Surrogate-model predictions

ML-predicted r2SCAN+rVV10 run on PdSb2 (111) on OsAl2 (101) (remark: this method failed a lab check: work of separation) finished: W_sep = 2.83 J m⁻²
ML-predicted r2SCAN+rVV10 run on Pm-3m PdCu3(100) on Pca21 HfO2(100) (remark: this method failed a lab check: work of separation) finished: W_sep = 1.34 J m⁻²